These calculated values have been blurred a little, so none is exact

β-Ga2O3, Al–Mg complex (AlGa–MgGa) / approximate HSE06 / binding energy Eb (> 0 is attractive) for Al_Ga[0] + Mg_Ga[1-] ⇌ (Al_Ga-Mg_Ga)[1-]: -0.08 eV
baddeleyite (ZrO2), Ca–H complex (Ca_Zr–H_i) / approximate HSE06 (remark: the host may rearrange around Ca_Zr–H_i(+1); the host may rearrange around Ca_Zr(0)) / binding energy Eb (> 0 is attractive) for Ca_Zr[0] + H_i[1+] ⇌ (Ca_Zr-H_i)[1+]: 0.91 eV
wurtzite AlN (space group P63mc), Be on Al's site next to Zn on Al's site / approximate HSE06 / binding energy Eb (> 0 is attractive) for Fermi energy at mid-gap: -0.43 eV
wurtzite GaN (space group P63mc), Mn on Ga's site next to O on N's site / approximate HSE06 / binding energy Eb (> 0 is attractive) for Mn_Ga[1-] + O_N[1+] ⇌ (Mn_Ga-O_N)[0]: 1.31 eV